According to ML-DFT (r2SCAN), the (2-1-12) face of Sc9V2Ni6 [P-31c] has a specific surface energy of 1.5 J/m2.
At the ML-r2SCAN+U level, HfSrSbO6 [P312] (remark: without LO-TO splitting) shows a highest optical phonon frequency at Γ of 651 cm-1.
At the ML-hybrid DFT (HSE06) level, the (331) face of GaFr3F6 [Fm-3m] (from the bulk band edges) shows an ionization energy of 7.8 eV.
According to ML-hybrid DFT (HSE06), Mg2CdZn2Se5 [Imm2] has a high-frequency dielectric constant of 5.2.
According to ML-HSE06+SOC, the Al0.0625Ga0.9375As0.8125P0.1875/In0.0625Al0.875Ga0.0625As heterojunction on GaAs(001) (remark: this method failed a lab check) has a ΔE_c (In0.0625Al0.875Ga0.0625As relative to Al0.0625Ga0.9375As0.8125P0.1875) of 0.0 eV.
At the ML-DFT (r2SCAN) level, MoWV2C3 [Cm] shows a plasma energy ħω_p of 4.2 eV.
At the ML-DFT (r2SCAN) level, ZnAgTi2 [P4/mmm] shows a formation energy of -0.1 eV/atom.
According to ML-DFT (r2SCAN), Ga4HfSr2Te2O14 [C2/m] has a high-frequency dielectric constant of 3.7.